Estimates for ideal, clean interfaces

[ML-predicted r²SCAN+rVV10] GaAs(110) [F-43m] on BiOCl(001) [P4/nmm]: ideal work of separation (W_sep) = 0.2 J/m^2
[ML-predicted r²SCAN+rVV10] Li3PO4(110) [Pnma] on CaNb2O4(010) [Pbcm]: ideal work of separation (W_sep) = 1.5 J/m^2